Approximate values from a learned model for possibly hypothetical materials (not first-principles results).

crystal  symmetry  method  Young's modulus [GPa]
BaCaNbF7  P21/c  ML-r2SCAN+U  56
Hf14SbP6O7N7  P3  ML-r2SCAN+rVV10  159
LaZnSn  P63mc  ML-r2SCAN meta-GGA  103
Ca2Co2SnP2  I4/mmm  ML-r2SCAN+rVV10  105
MoS8  Fddd  ML-r2SCAN+rVV10  24.2
Fe2Au2ZnAl3  Cm  ML-r2SCAN meta-GGA  140
Mg2Mn3P  R-3m  ML-r2SCAN meta-GGA  140
Li3La3Te2O12  Ia-3d  ML-r2SCAN meta-GGA  161